Q: What does ML-r2SCAN give for monoclinic Ca-Ag-Au compound Ca$_2$Ag$_2$Au [C2/m, monoclinic]?
A: The product of electrical resistivity ρ and carrier mean free path λ is 19.9 ×10⁻¹⁶ Ω m².

Q: What does ML-r2SCAN give for V2Ni6P3 [Pmmn]?
A: The product of electrical resistivity ρ and carrier mean free path λ is 28.8 ×10⁻¹⁶ Ω m².

Q: What does ML-r2SCAN+rVV10 give for trigonal gold hafnium telluride AuHfTe$_2$ [P-3m1, trigonal]?
A: The product of electrical resistivity ρ and carrier mean free path λ is 18.6 ×10⁻¹⁶ Ω m².

Q: What does ML-r2SCAN give for trigonal La$_8$Al$_3$Ge$_4$Au [P3m1, trigonal]?
A: The product of electrical resistivity ρ and carrier mean free path λ is 52.1 ×10⁻¹⁶ Ω m².

Task: estimate the ML-r2SCAN result for orthorhombic Y$_{10}$Rh$_{15}$Se$_{18}$S$_{12}$ [Pmma, orthorhombic].
Answer: product of electrical resistivity ρ and carrier mean free path λ 51.2 ×10⁻¹⁶ Ω m²

Task: estimate the ML-r2SCAN+rVV10 result for ZrCrNb [P4/nmm].
Answer: product of electrical resistivity ρ and carrier mean free path λ 14.1 ×10⁻¹⁶ Ω m²

Q: What does ML-r2SCAN give for monoclinic magnesium cobalt silicide MgCoSi$_3$ [C2/m, monoclinic]?
A: The product of electrical resistivity ρ and carrier mean free path λ is 19.3 ×10⁻¹⁶ Ω m².

Q: What does ML-r2SCAN give for PtCuAuZn [Pmmm]?
A: The product of electrical resistivity ρ and carrier mean free path λ is 15.1 ×10⁻¹⁶ Ω m².

Task: estimate the ML-r2SCAN result for orthorhombic La-Y-Rh compound La$_2$YRh [Pnma, orthorhombic].
Answer: product of electrical resistivity ρ and carrier mean free path λ 31.3 ×10⁻¹⁶ Ω m²

Q: What does ML-r2SCAN give for Hf3MnRu5 [Im-3m]?
A: The product of electrical resistivity ρ and carrier mean free path λ is 14.0 ×10⁻¹⁶ Ω m².

Q: What does ML-r2SCAN give for orthorhombic La-Ba-Ir-Al compound La$_2$BaIr$_2$Al [Ibam, orthorhombic]?
A: The product of electrical resistivity ρ and carrier mean free path λ is 23.1 ×10⁻¹⁶ Ω m².

Q: What does ML-r2SCAN give for tetragonal Mg-Pt-Cu compound MgPt$_7$Cu$_2$ [I4/mmm, tetragonal]?
A: The product of electrical resistivity ρ and carrier mean free path λ is 11.9 ×10⁻¹⁶ Ω m².

Task: estimate the ML-r2SCAN result for cubic titanium vanadium platinum carbide Ti$_3$V$_3$PtC$_5$ [P4$_1$32, cubic].
Answer: product of electrical resistivity ρ and carrier mean free path λ 23.7 ×10⁻¹⁶ Ω m²

Task: estimate the ML-r2SCAN result for triclinic Sc-In-Y compound Sc$_5$In$_2$Y$_5$ [P-1, triclinic].
Answer: product of electrical resistivity ρ and carrier mean free path λ 40.4 ×10⁻¹⁶ Ω m²

Q: What does ML-r2SCAN give for orthorhombic Sr-Rh-Al compound SrRhAl$_3$ [Imma, orthorhombic]?
A: The product of electrical resistivity ρ and carrier mean free path λ is 41.1 ×10⁻¹⁶ Ω m².

Q: What does ML-r2SCAN give for orthorhombic Ti-Pd-Pt compound TiPd$_4$Pt [Cmmm, orthorhombic]?
A: The product of electrical resistivity ρ and carrier mean free path λ is 13.9 ×10⁻¹⁶ Ω m².

Task: estimate the ML-r2SCAN result for orthorhombic samarium manganese nitride Sm$_2$Mn$_{17}$N$_3$ [Pmma, orthorhombic].
Answer: product of electrical resistivity ρ and carrier mean free path λ 46.2 ×10⁻¹⁶ Ω m²

Q: What does ML-r2SCAN give for cubic Mg-Zn-Cr-In compound Mg$_{16}$Zn$_4$CrIn [Pm-3n, cubic]?
A: The product of electrical resistivity ρ and carrier mean free path λ is 17.2 ×10⁻¹⁶ Ω m².

Q: What does ML-r2SCAN+rVV10 give for tetragonal Rb$_3$Nd$_3$Mg$_2$U$_3$S$_{13}$ [I4/mmm, tetragonal]?
A: The product of electrical resistivity ρ and carrier mean free path λ is 219 ×10⁻¹⁶ Ω m².

Q: What does ML-r2SCAN give for monoclinic Ta-Pt compound TaPt$_4$ [C2/m, monoclinic]?
A: The product of electrical resistivity ρ and carrier mean free path λ is 17.3 ×10⁻¹⁶ Ω m².

Q: What does ML-r2SCAN give for orthorhombic vanadium technetium silicide VTcSi$_4$ [Cmmm, orthorhombic]?
A: The product of electrical resistivity ρ and carrier mean free path λ is 42.5 ×10⁻¹⁶ Ω m².

Task: estimate the ML-r2SCAN result for monoclinic hafnium titanium platinum arsenide HfTi$_2$Pt$_4$As$_4$ [Pm, monoclinic].
Answer: product of electrical resistivity ρ and carrier mean free path λ 95 ×10⁻¹⁶ Ω m²

Task: estimate the ML-r2SCAN result for orthorhombic Ca-La-Zn-Au compound Ca$_9$La$_2$Zn$_{20}$Au$_6$ [Cmmm, orthorhombic].
Answer: product of electrical resistivity ρ and carrier mean free path λ 20.2 ×10⁻¹⁶ Ω m²

Q: What does ML-r2SCAN give for tetragonal strontium nickel gallium arsenide Sr$_2$Ni$_4$Ga$_3$As [P-4m2, tetragonal]?
A: The product of electrical resistivity ρ and carrier mean free path λ is 15.0 ×10⁻¹⁶ Ω m².

Task: estimate the ML-r2SCAN result for Os4Ir2B5 [P63/mmc].
Answer: product of electrical resistivity ρ and carrier mean free path λ 14.1 ×10⁻¹⁶ Ω m²

Task: estimate the ML-r2SCAN result for monoclinic manganese platinum sulfide Mn$_3$PtS$_6$ [C2/m, monoclinic].
Answer: product of electrical resistivity ρ and carrier mean free path λ 61.3 ×10⁻¹⁶ Ω m²

Q: What does ML-r2SCAN give for orthorhombic Ca-Mg-Ga compound CaMgGa$_5$ [Cmmm, orthorhombic]?
A: The product of electrical resistivity ρ and carrier mean free path λ is 12.2 ×10⁻¹⁶ Ω m².

Task: estimate the ML-r2SCAN result for tetragonal calcium zinc silicide Ca$_2$Zn$_7$Si [P-4m2, tetragonal].
Answer: product of electrical resistivity ρ and carrier mean free path λ 11.8 ×10⁻¹⁶ Ω m²

Q: What does ML-r2SCAN give for cubic Cr-Rh-In compound CrRh$_2$In [Fm-3m, cubic]?
A: The product of electrical resistivity ρ and carrier mean free path λ is 18.2 ×10⁻¹⁶ Ω m².

Q: What does ML-r2SCAN give for Zr2CoAs4Ru [P6/mmm]?
A: The product of electrical resistivity ρ and carrier mean free path λ is 20.4 ×10⁻¹⁶ Ω m².

Task: estimate the ML-r2SCAN result for tetragonal HfNb$_7$V$_{14}$Hg$_6$Mo$_7$ [P4/mmm, tetragonal].
Answer: product of electrical resistivity ρ and carrier mean free path λ 18.0 ×10⁻¹⁶ Ω m²

Task: estimate the ML-r2SCAN result for orthorhombic niobium boride NbB$_5$ [Cmmm, orthorhombic].
Answer: product of electrical resistivity ρ and carrier mean free path λ 10.4 ×10⁻¹⁶ Ω m²